A fitted model's guesses for possibly hypothetical materials.

N (space group P63/mmc) (at 300 kelvin) was studied in ML-r²SCAN+rVV10, where its lattice thermal conductivity including grain-boundary scattering (100 nm grains) equals 3.70 W/(m K).